Estimated by a model fitted to DFT

{"compound": "Fm-3m Pt (110) deposited on Fd-3m LuRh2 (110)", "method": "surrogate r²SCAN+rVV10", "work of separation (WoS) [J/m²]": 4.44}
{"compound": "Fd-3m Ge(100) on Ibam SiSe2(010)", "method": "surrogate r²SCAN+rVV10", "work of separation (WoS) [J/m²]": 0.3}
{"compound": "Cmcm ScGe2 (021) deposited on R-3m RbHoO2 (10-14)", "method": "surrogate r²SCAN+rVV10", "remark": "this method failed a lab check: work of separation", "work of separation (WoS) [J/m²]": 0.7}
{"compound": "Immm K2PtS2 (011) deposited on Ibam SiSe2 (010)", "method": "surrogate r²SCAN+rVV10", "work of separation (WoS) [J/m²]": 0.23}
{"compound": "Fm-3m NdTe (100) deposited on Fdd2 Sr3P4 (100)", "method": "surrogate r²SCAN+rVV10", "remark": "this method failed a lab check: work of separation", "work of separation (WoS) [J/m²]": 0.81}
{"compound": "Pbcn W2C (101) deposited on Fm-3m ThN (111)", "method": "surrogate r²SCAN+rVV10", "work of separation (WoS) [J/m²]": 3.93}
{"compound": "I41/amd Sn(100) on Pm-3m SrTl(111)", "method": "surrogate r²SCAN+rVV10", "work of separation (WoS) [J/m²]": 1.29}
{"compound": "I4/mmm TiGa3(001) on I4/mmm Gd2BiO2(103)", "method": "surrogate r²SCAN+rVV10", "work of separation (WoS) [J/m²]": 1.71}
{"compound": "C2/m NbTe2(20-1) on P-3m1 MgBr2(0001)", "method": "surrogate r²SCAN+rVV10", "remark": "this method failed a lab check: work of separation", "work of separation (WoS) [J/m²]": 0.24}
{"compound": "Cmcm SrSn (111) deposited on Fm-3m NbC (100)", "method": "surrogate r²SCAN+rVV10", "work of separation (WoS) [J/m²]": 1.11}
{"compound": "I4/mmm TiGa3 (101) deposited on C2/m Nb2Se (100)", "method": "surrogate r²SCAN+rVV10", "work of separation (WoS) [J/m²]": 1.98}
{"compound": "P6/mmm SrAg5 (0001) deposited on Pn-3m SiC2N4 (111)", "method": "surrogate r²SCAN+rVV10", "remark": "this method failed a lab check: work of separation", "work of separation (WoS) [J/m²]": 1.29}
{"compound": "Tl (0001) bonded to B-terminated NbB2 (0001)", "method": "surrogate r²SCAN+rVV10", "remark": "this method has passed no lab check, and failed one on pairs that react", "interfacial cleavage energy [J/m²]": 1.52}
{"compound": "Pnma BiCuS2(001) on R-3 Ba2BiSbO6(01-12)", "method": "surrogate r²SCAN+rVV10", "work of separation (WoS) [J/m²]": 0.85}
{"compound": "Fddd TiGe2 (001) deposited on R-3m Al4C3 (0001)", "method": "surrogate r²SCAN+rVV10", "remark": "this method failed a lab check: work of separation", "work of separation (WoS) [J/m²]": 1.12}
{"compound": "P63mc PbI2 (0001) [4H polytype] deposited on F-43m AlAs (111)A", "method": "surrogate r²SCAN+rVV10", "work of separation (WoS) [J/m²]": 0.48}
{"compound": "R-3m Sb2Te3 (0001) deposited on Fm-3m SnTe (111)", "method": "surrogate r²SCAN+rVV10", "work of separation (WoS) [J/m²]": 0.45}
{"compound": "P6/mmm ThNi2 (10-11) deposited on R-3m Bi (0001)", "method": "surrogate r²SCAN+rVV10", "work of separation (WoS) [J/m²]": 1.38}
{"compound": "P-3m1 SrMg2Bi2 (10-11) deposited on P42/mnm MgF2 (100)", "method": "surrogate r²SCAN+rVV10", "work of separation (WoS) [J/m²]": 0.49}
{"compound": "Cmce Ga (001) deposited on Pnma Sb2S3 (100)", "method": "surrogate r²SCAN+rVV10", "remark": "this method failed a lab check: work of separation", "work of separation (WoS) [J/m²]": 0.43}
{"compound": "P-3m1 Ag2F (10-10) deposited on Pnma SrCO3 (001)", "method": "surrogate r²SCAN+rVV10", "remark": "this method failed a lab check: work of separation", "work of separation (WoS) [J/m²]": 0.97}
{"compound": "F-43m AlAs(110) on F-43m GaP(100)", "method": "surrogate r²SCAN+rVV10", "work of separation (WoS) [J/m²]": 1.11}
{"compound": "Fm-3m ScAs (100) deposited on I-42m Cu2CdSiTe4 (001)", "method": "surrogate r²SCAN+rVV10", "remark": "this method failed a lab check: work of separation", "work of separation (WoS) [J/m²]": 0.61}
{"compound": "Fm-3m Co2MnAl (100) deposited on Fm-3m MgO (100)", "method": "surrogate r²SCAN+rVV10", "remark": "this method failed a lab check: work of separation", "work of separation (WoS) [J/m²]": 1.88}
{"compound": "Fd-3m YRh2 (100) deposited on Fm-3m Cs2TeBr6 (100)", "method": "surrogate r²SCAN+rVV10", "remark": "this method failed a lab check: work of separation", "work of separation (WoS) [J/m²]": 0.61}
{"compound": "Be(0001) on TiSi2(010) (C54 structure)", "method": "surrogate r²SCAN+rVV10", "remark": "this method has passed no lab check, and failed one on pairs that react", "interfacial cleavage energy [J/m²]": 2.55}
{"compound": "Pm-3n Nb3Au (110) deposited on Cmcm CaPtO3 (110)", "method": "surrogate r²SCAN+rVV10", "remark": "this method failed a lab check: work of separation", "work of separation (WoS) [J/m²]": 5.25}
{"compound": "Cmcm NbB (001) deposited on P63/mmc LaSeF (0001)", "method": "surrogate r²SCAN+rVV10", "remark": "this method failed a lab check: work of separation", "work of separation (WoS) [J/m²]": 1.52}
{"compound": "Pm-3m ScF3 (100) deposited on I-42d MgGeAs2 (100)", "method": "surrogate r²SCAN+rVV10", "work of separation (WoS) [J/m²]": 1.23}
{"compound": "Cmcm HfSi2 (010) deposited on C2/m GaTe (20-1)", "method": "surrogate r²SCAN+rVV10", "remark": "this method failed a lab check: work of separation", "work of separation (WoS) [J/m²]": 0.87}
{"compound": "P4/mmm TiAl(101) on R-3c Ga2O3(0001)", "method": "surrogate r²SCAN+rVV10", "remark": "this method failed a lab check: work of separation", "work of separation (WoS) [J/m²]": 2.17}
{"compound": "Cmcm TiSi2 (021) deposited on I4/mmm Y2BiO2 (103)", "method": "surrogate r²SCAN+rVV10", "work of separation (WoS) [J/m²]": 1.24}